Surrogate-model predictions

{"compound": "Mo₃B₂ (110) (P4/mbm)/Ti₅Si₃ (10-10) (P6₃/mcm) interface", "method": "ML-r2SCAN+rVV10", "work of separation [J/m²]": 5.6}
{"compound": "Hf (0001) (P6₃/mmc)/TiCoSb (110) (F-43m) interface", "method": "ML-r2SCAN+rVV10", "remark": "this method failed a lab check: work of separation", "work of separation [J/m²]": 3.5}
{"compound": "Sr₃SiO (100) (Pnma)/K₂SnCl₆ (110) (Fm-3m) interface", "method": "ML-r2SCAN+rVV10", "work of separation [J/m²]": 1.4}
{"compound": "VRh₃ (110) (Pm-3m)/In₂Si₂O₇ (110) (C2/m) interface", "method": "ML-r2SCAN+rVV10", "remark": "this method failed a lab check: work of separation", "work of separation [J/m²]": 2.1}
{"compound": "CuSe₂ (001) (Pnnm)/CsCuO (110) (Cmcm) interface", "method": "ML-r2SCAN+rVV10", "remark": "this method failed a lab check: work of separation", "work of separation [J/m²]": 0.5}
{"compound": "MgAg (110) (Pm-3m)/YB₁₂ (111) (Fm-3m) interface", "method": "ML-r2SCAN+rVV10", "work of separation [J/m²]": 2.9}
{"compound": "Nb₅B₆ (010) (Cmmm)/GaN (110) (F-43m) interface", "method": "ML-r2SCAN+rVV10", "remark": "this method failed a lab check: work of separation", "work of separation [J/m²]": 3.7}
{"compound": "Co (110) (Fm-3m)/PdF₄ (010) (Fdd2) interface", "method": "ML-r2SCAN+rVV10", "remark": "this method failed a lab check: work of separation", "work of separation [J/m²]": 3.8}